Machine-learning estimates, not calculations

formula & space group & system & method & remark & result \\
\hline
α-quartz SiO2 & - & nearest-neighbour configuration of the Si_i defect and a single Hf atom replacing Si & ML-HSE06 & shallow levels aren't counted & energy of the +2/+1 transition above the valence band top 4.15 eV \\
molybdenite (MoS2) & P63/mmc & first-neighbour pair formed by one Ca atom in place of a host Mo atom and Nb substituting for Mo & surrogate HSE06 & shallow levels aren't counted & ε(-2/-3) − E_V 1.15 eV \\
monoclinic HfO2 & P21/c & complex of As on the O sublattice and the Cr interstitial at nearest-neighbour separation & ML-predicted HSE06 & shallow levels aren't counted & energy of the +6/+5 transition above the valence band top 1.4 eV \\
4H-SiC & P63mc & first-neighbour pair formed by one Te atom in place of a host C atom and substitutional Ta on the Si site & ML-predicted HSE06 & - & stabilization energy of the pair in Ta_Si(0) + Te_C(0) → Ta_Si–Te_C(0) 1.3 eV \\
CaF2 & Fm-3m & interstitial Si diffusion, fluorite-type, charge +4 & ML-HSE06 & - & migration barrier 2.33 eV \\
monoclinic ZrO2 & - & Sr on Zr's site next to interstitial O & ML-predicted HSE06 & - & binding energy (positive if they attract) (Sr_Zr(0) + O_i(0) → Sr_Zr–O_i(0)) 1.5 eV \\
2H-AlN & - & one Sc atom in place of a host Al atom adjacent to the Ca_Al substitutional defect & estimated HSE06 & shallow levels aren't counted & 0/-1 charge-state transition energy above the VBM 1.08 eV \\
cubic Y2O3 & Ia-3 & 1NN complex of Te substituting for O with Zr substituting for Y & ML-HSE06 & shallow levels aren't counted & distance of the +1/0 level below the conduction band 0.78 eV \\
rutile SnO2 & - & silicon in place of one tin atom next to an extra, interstitial carbon atom & surrogate HSE06 & - & binding energy (positive if they attract) (Si_Sn(0) + C_i(0) → Si_Sn–C_i(0)) 1.44 eV \\
wurtzite GaN & - & 1NN complex of the Hf_Ga substitutional defect with a single B atom replacing Ga & estimated HSE06 & - & stabilization energy of the pair in B_Ga(0) + Hf_Ga(+1) → B_Ga–Hf_Ga(+1) 0.16 eV \\
cubic AlAs & - & single Se atom replacing As and P occupying one Al site side by side & ML-predicted HSE06 & shallow levels aren't counted & +2/+1 charge-state transition energy above the VBM 0.25 eV \\
hexagonal La2O3 & - & C_O-O_i complex & ML-predicted HSE06 & - & association energy for C_O(0) + O_i(-2) → C_O–O_i(-2) 1.12 eV \\
beta-Si3N4 & - & Sn on Si's site next to interstitial Li & ML-predicted HSE06 & - & pair binding energy (Sn_Si(-2) + Li_i(+1) → Sn_Si–Li_i(-1)) 1.97 eV \\
rutile GeO2 & - & one C atom in an interstitial position directly beside the K_i defect & surrogate HSE06 & shallow levels aren't counted & +2/+1 thermodynamic level (from VBM) 2.43 eV \\
zinc-blende InP & - & Ni_In-V_In pair & ML-estimated HSE06 & - & binding energy of the -2 complex 0.15 eV \\
β-Ga2O3 & - & Hf_Ga-Mo_Ga complex & ML-HSE06 & - & binding energy evaluated at the host's own trapped hole's level -1.81 eV \\